The ML-estimated formation enthalpy per atom of KTe2Br5 (I4/mcm) lies near -0.81 eV atom⁻¹.

The ML-estimated formation enthalpy per atom of MnMg$_2$Ca$_3$O$_7$ lies near -2.92 eV atom⁻¹.